Estimates for ideal, clean interfaces

formula  theory  remark  work of separation [J m-2]
I41md NbAs(001) on P-6m2 ZrTe(10-10)  estimated r2SCAN+rVV10  -  2.27
tetragonal MnO2(101)/monoclinic MgMoO4(110) junction  estimated r2SCAN+rVV10  -  1.06
Sn(100) on Ga2O3(11−20) (corundum structure)  estimated r2SCAN+rVV10  this method failed a lab check: a work of adhesion's change between two substrates  0.59
Fm-3m NbN(100) on I4/mcm Ta2Si(211)  estimated r2SCAN+rVV10  -  2.82
P4/nmm BiOBr(001) on P-3m1 SrZn2P2(10-11)  estimated r2SCAN+rVV10  -  0.45
hexagonal perovskite Ba5Nb4O15(0001)/hexagonal perovskite Ba5Ta4O15(0001) junction  estimated r2SCAN+rVV10  -  1.68
tetragonal Hf2Si(001)/tetragonal TaMoN(001) junction  estimated r2SCAN+rVV10  -  2.86
tetragonal V3B2(100)/tetragonal V8N(100) junction  estimated r2SCAN+rVV10  -  6.11
P-6m2 TaN(11-20) on Im-3m W(110)  estimated r2SCAN+rVV10  -  4.48
orthorhombic Pd7Se4(110)/hexagonal Ta2GaC(0001) junction  estimated r2SCAN+rVV10  -  4.09
orthorhombic FeSe2(001)/cubic K2O(110) junction  estimated r2SCAN+rVV10  -  0.91
fcc Rh(110)/cubic K2SiF6(110) junction  estimated r2SCAN+rVV10  this method failed a lab check: work of separation  0.45
Fd-3m NdPt2(110) on Pm-3m ThTe(110)  estimated r2SCAN+rVV10  -  2.91
bcc Li(111)/trigonal Er2O2Se(0001) junction  estimated r2SCAN+rVV10  this method failed a lab check: work of separation  1.32
cubic Fe(110)/antifluorite Li2O(111) junction  estimated r2SCAN+rVV10  this method failed a lab check: work of separation  0.58
Pnnm PtGe2(110) on Im-3m Cr(110)  estimated r2SCAN+rVV10  -  2.87
TiSi2(010) [Fddd]/PbFCl-type LaSF(001) junction  estimated r2SCAN+rVV10  this method failed a lab check: work of separation  1.07
Cu(001) on GaN(11−20) (wurtzite structure)  estimated r2SCAN+rVV10  this method failed its lab check  1.87
cubic MgAu(111)/cubic LaPb3(111) junction  estimated r2SCAN+rVV10  -  1.52
Pnma Ir2Si(100) on F-43m BeS(110)  estimated r2SCAN+rVV10  this method failed a lab check: work of separation  1.35
orthorhombic Ag3Sn(100)/2H-AgAlO2(11-20) junction  estimated r2SCAN+rVV10  this method failed a lab check: work of separation  1.04
Pm-3m TmTl(100) on Fm-3m Cu(100)  estimated r2SCAN+rVV10  -  3
orthorhombic SrCaGe(101)/cubic Ar(111) junction  estimated r2SCAN+rVV10  -  0.11
Pm-3m TbMg(100) on Cmcm Hf3AlN(021)  estimated r2SCAN+rVV10  -  2.81
La(111) on Ta2C(01−11) (anti-CdI2 structure)  estimated r2SCAN+rVV10  this method has passed no lab check, and failed one on pairs that react  2.64
tetragonal YSi2(001)/orthorhombic ScGe(001) junction  estimated r2SCAN+rVV10  -  1.8
Ir(001)/SrVO3(110)  estimated r2SCAN+rVV10  this method has passed no lab check, and failed one on pairs that react  1.79
cubic SrTiO3(100)/tetragonal K2MgH4(001) junction  estimated r2SCAN+rVV10  -  1.73
monoclinic NbTe2(10-1)/bcc Ta(100) junction  estimated r2SCAN+rVV10  -  2.11
I-42d CdSnP2(100) on Fm-3m KH(100)  estimated r2SCAN+rVV10  -  0.59
F-43m TmNiSb(110) on P21/m Bi2In4S9(001)  estimated r2SCAN+rVV10  -  1.58
chalcopyrite-type CuPN2(101)/orthorhombic PbCl2(100) junction  estimated r2SCAN+rVV10  -  0.93